{"formula": "Al2Cr3O12", "sg": "Pbcn", "xc": "ML-HSE06", "R (below Eg)": 0.082}